Machine-learning estimates, not calculations

Q: What does surrogate hybrid DFT (HSE06) give for Li on La's site next to Ti on La's site in rhombohedral LaAlO3 (R-3c)?
A: The binding energy Eb (energy released on pairing) for neutral pair from neutral constituents is 3.12 eV.

Q: What does estimated hybrid DFT (HSE06) give for a pair made of a Lu atom occupying a Ga lattice site and a P atom occupying a N lattice site in wurtzite gallium nitride (#186)?
A: The binding energy Eb (energy released on pairing) for Lu_Ga^{0} + P_N^{0} ⇌ (Lu_Ga–P_N)^{0} is -0.41 eV.

Task: estimate the ML-estimated hybrid DFT (HSE06) result for a pair made of a C atom occupying an O lattice site and a Zr atom occupying a Cu lattice site in cuprite (copper(I) oxide).
Answer: binding energy Eb (energy released on pairing) for C_O^{-} + Zr_Cu^{+} ⇌ (C_O–Zr_Cu)^{0} 1.13 eV

Task: estimate the estimated hybrid DFT (HSE06) result for a pair made of an O atom occupying a N lattice site and an Y atom occupying a B lattice site in c-boron nitride.
Answer: binding energy Eb (energy released on pairing) for O_N^{+} + Y_B^{0} ⇌ (O_N–Y_B)^{+} 1.35 eV

Task: estimate the estimated hybrid DFT (HSE06) result for a pair made of an O atom occupying a S lattice site and interstitial Cu in 2H-molybdenum disulphide.
Answer: binding energy Eb (energy released on pairing) for O_S^{0} + Cu_i^{+} ⇌ (O_S–Cu_i)^{+} 0.2 eV

Q: What does estimated hybrid DFT (HSE06) give for a pair made of a Ga antisite on the As site and a Ni atom occupying a Ga lattice site in zinc-blende gallium arsenide?
A: The binding energy Eb (energy released on pairing) for Ga_As^{+} + Ni_Ga^{0} ⇌ (Ga_As–Ni_Ga)^{+} is 0.97 eV.

Q: What does ML-hybrid DFT (HSE06) give for a pair made of a Sc atom occupying a Zn lattice site and a vacant Zn site in IGZO (#10) (atomically ordered alloy)?
A: The binding energy Eb (energy released on pairing) for Sc_Zn^{+} + Va_Zn^{+} ⇌ (Sc_Zn–Va_Zn)^{2+} is -0.18 eV.

Task: estimate the surrogate hybrid DFT (HSE06) result for a pair made of a vacant Ga site and interstitial Na in beta-gallium(III) oxide (#12).
Answer: binding energy Eb (energy released on pairing) for Va_Ga^{2-} + Na_i^{+} ⇌ (Va_Ga–Na_i)^{-} 2.32 eV

Q: What does estimated hybrid DFT (HSE06) give for interstitial F next to interstitial O in alpha-quartz SiO2 (P3221)?
A: The binding energy Eb (energy released on pairing) for F_i^{0} + O_i^{+} ⇌ (F_i–O_i)^{+} is 1.4 eV.

Task: estimate the surrogate hybrid DFT (HSE06) result for a pair made of P on a lattice site and interstitial H in diamond cubic silicon (#227).
Answer: binding energy Eb (energy released on pairing) for p-type limit, EF = Ev -0.48 eV

Q: What does surrogate hybrid DFT (HSE06) give for Ge on Al's site next to Si on Al's site in theta-Al2O3 (C2/m)?
A: The binding energy Eb (energy released on pairing) for Ge_Al^{-} + Si_Al^{-} ⇌ (Ge_Al–Si_Al)^{2-} is 0.32 eV.

Task: estimate the ML-predicted hybrid DFT (HSE06) result for a pair made of a Ga atom occupying an Al lattice site and interstitial C in 2H-aluminum nitride.
Answer: binding energy Eb (energy released on pairing) for p-type limit, EF = Ev 0.03 eV

Task: estimate the ML-predicted hybrid DFT (HSE06) result for a pair made of a Zr atom occupying a Be lattice site and a vacant O site in wurtzite beryllium oxide.
Answer: binding energy Eb (energy released on pairing) for Zr_Be^{0} + Va_O^{0} ⇌ (Zr_Be–Va_O)^{0} 3.53 eV

Q: What does surrogate hybrid DFT (HSE06) give for Se on O's site next to interstitial F in monoclinic ZrO2 (P21/c)?
A: The binding energy Eb (energy released on pairing) for n-type limit, EF = Ec is 0.43 eV.

Task: estimate the ML-estimated hybrid DFT (HSE06) result for a pair made of a Sr atom occupying a Sn lattice site and a W atom occupying a Sn lattice site in α-tin monoxide.
Answer: binding energy Eb (energy released on pairing) for Sr_Sn^{0} + W_Sn^{2+} ⇌ (Sr_Sn–W_Sn)^{2+} 0.04 eV

Q: What does ML-predicted hybrid DFT (HSE06) give for a pair made of a C atom occupying a Ga lattice site and an O atom occupying an As lattice site in CuAu-I ordered GaInAs2 (#115) (atomically ordered alloy)?
A: The binding energy Eb (energy released on pairing) for C_Ga^{+} + O_As^{+} + 2 e⁻ ⇌ (C_Ga–O_As)^{0} is 0.84 eV.

Q: What does surrogate hybrid DFT (HSE06) give for a pair made of a B atom occupying a Hf lattice site and a Ti atom occupying a Hf lattice site in ferroelectric orthorhombic hafnia?
A: The binding energy Eb (energy released on pairing) for B_Hf^{-} + Ti_Hf^{-} ⇌ (B_Hf–Ti_Hf)^{2-} is 0.12 eV.

Q: What does ML-hybrid DFT (HSE06) give for a pair made of interstitial vanadium and interstitial vanadium in cubic boron arsenide (#216)?
A: The binding energy Eb (energy released on pairing) for vanadium_i^{0} + vanadium_i^{+} ⇌ (vanadium_i–vanadium_i)^{+} is 1.13 eV.

Q: What does estimated hybrid DFT (HSE06) give for a pair made of interstitial Fe and interstitial Na in rock-salt magnesium oxide?
A: The binding energy Eb (energy released on pairing) for p-type limit, EF = Ev is -1.1 eV.

Task: estimate the surrogate hybrid DFT (HSE06) result for a pair made of an Al atom occupying a Si lattice site and an Al atom occupying a Si lattice site in 4H-silicon carbide (#186).
Answer: binding energy Eb (energy released on pairing) for Al_Si^{-} + Al_Si^{0} ⇌ (Al_Si–Al_Si)^{-} 0.15 eV

Task: estimate the surrogate hybrid DFT (HSE06) result for P on Te's site next to Sc on Cd's site in zinc-blende CdTe (F-43m).
Answer: binding energy Eb (energy released on pairing) for EF = Ev + Eg/2 0.5 eV

Task: estimate the surrogate hybrid DFT (HSE06) result for a pair made of a C atom occupying an In lattice site and an I atom occupying a P lattice site in zinc-blende indium phosphide.
Answer: binding energy Eb (energy released on pairing) for neutral pair from neutral constituents 1.52 eV

Task: estimate the ML-hybrid DFT (HSE06) result for a pair made of Te on a lattice site and interstitial Be in diamond-cubic germanium.
Answer: binding energy Eb (energy released on pairing) for neutral pair from neutral constituents 0.56 eV

Q: What does ML-predicted hybrid DFT (HSE06) give for Ba on Ge's site next to interstitial Na in rutile GeO2 (P42/mnm)?
A: The binding energy Eb (energy released on pairing) for Ba_Ge^{+} + Na_i^{+} ⇌ (Ba_Ge–Na_i)^{2+} is 0.18 eV.